ML estimates for possibly hypothetical materials (not calculations)

With ML-HSE06 + SOC, we obtain for the junction between Al0.0625Ga0.9375P and GaAs0.25P0.75, coherently strained to (001)-oriented AlP (remark: this method failed a lab check) a VBO (Al0.0625Ga0.9375P − GaAs0.25P0.75) of -0.21 eV.

With ML-HSE06 + SOC, we obtain for the junction between Al0.25Ga0.75N and In0.1875Al0.8125N, coherently strained to (0001)-oriented ZnO (remark: this method failed a lab check) a VBO (Al0.25Ga0.75N − In0.1875Al0.8125N) of 0.18 eV.

Calculations on the junction between In0.875Ga0.125As0.4375P0.5625 and GaAs, coherently strained to (001)-oriented In0.375Al0.625As with ML-HSE06 + SOC (remark: this method failed a lab check) yield a VBO (In0.875Ga0.125As0.4375P0.5625 − GaAs) of -0.26 eV.

Calculations on the junction between ZnTe and MgSe, coherently strained to (001)-oriented MgSe0.3125Te0.6875 with ML-HSE06 + SOC (remark: this method failed a lab check) yield a VBO (ZnTe − MgSe) of 1.58 eV.

Calculations on the junction between In0.6875Ga0.3125As and In0.8125Al0.1875As, coherently strained to (001)-oriented InP with ML-HSE06 + SOC (remark: this method failed a lab check) yield a VBO (In0.6875Ga0.3125As − In0.8125Al0.1875As) of 0.06 eV.

With ML-HSE06 + SOC, we obtain for the junction between Hg0.1875Cd0.8125S0.875Se0.125 and In0.375Al0.625Sb, coherently strained to (001)-oriented InP (remark: this method failed a lab check) a VBO (Hg0.1875Cd0.8125S0.875Se0.125 − In0.375Al0.625Sb) of -1.80 eV.

Calculations on the junction between InP and Hg0.125Zn0.3125Mg0.5625S0.125Se0.875, coherently strained to (001)-oriented GaAs with ML-HSE06 + SOC (remark: this method failed a lab check) yield a VBO (InP − Hg0.125Zn0.3125Mg0.5625S0.125Se0.875) of 0.84 eV.

With ML-HSE06 + SOC, we obtain for the junction between GaN and In0.125Al0.25Ga0.625N, coherently strained to (0001)-oriented Mg0.375Zn0.625O (remark: this method failed a lab check) a VBO (GaN − In0.125Al0.25Ga0.625N) of 0.06 eV.

Calculations on the junction between Al0.4375Ga0.5625As and AlAs0.5Sb0.5, coherently strained to (001)-oriented AlAs0.5625P0.4375 with ML-HSE06 + SOC (remark: this method failed a lab check) yield a VBO (Al0.4375Ga0.5625As − AlAs0.5Sb0.5) of -0.49 eV.

With ML-HSE06 + SOC, we obtain for the junction between GaAs0.5625Sb0.4375 and Al0.75Ga0.25As, coherently strained to (001)-oriented GaAs (remark: this method failed a lab check) a VBO (GaAs0.5625Sb0.4375 − Al0.75Ga0.25As) of 1.05 eV.

With ML-HSE06 + SOC, we obtain for the junction between AlSb and Al0.0625In0.9375Sb, coherently strained to (001)-oriented In0.7Al0.3As (remark: this method failed a lab check) a VBO (AlSb − Al0.0625In0.9375Sb) of -0.69 eV.

Calculations on the junction between In0.75Al0.25P and In0.4375Al0.5Ga0.0625As, coherently strained to (001)-oriented In0.625Al0.375As with ML-HSE06 + SOC (remark: this method failed a lab check) yield a VBO (In0.75Al0.25P − In0.4375Al0.5Ga0.0625As) of -0.22 eV.

Calculations on Si0.9375Sn0.0625/Si0.5Ge0.5 on Si0.5Ge0.5(001) with ML-HSE06 + SOC (remark: this method failed a lab check) yield a VBO (Si0.9375Sn0.0625 − Si0.5Ge0.5) of -0.19 eV.

Calculations on GaAs0.6875Sb0.3125/In0.25Al0.75As on GaAs(110) with ML-HSE06 + SOC (remark: this method failed a lab check) yield a VBO (GaAs0.6875Sb0.3125 − In0.25Al0.75As) of 0.79 eV.

With ML-HSE06 + SOC, we obtain for the junction between In0.125Ga0.875As and In0.25Ga0.75As0.75P0.25, coherently strained to (001)-oriented GaAs (remark: this method failed a lab check) a VBO (In0.125Ga0.875As − In0.25Ga0.75As0.75P0.25) of 0.09 eV.

With ML-HSE06 + SOC, we obtain for the junction between In0.3125Al0.6875As0.6875P0.3125 and In0.375Al0.5625Ga0.0625As0.75P0.25, coherently strained to (110)-oriented GaP0.25Sb0.75 (remark: this method failed a lab check) a VBO (In0.3125Al0.6875As0.6875P0.3125 − In0.375Al0.5625Ga0.0625As0.75P0.25) of -0.05 eV.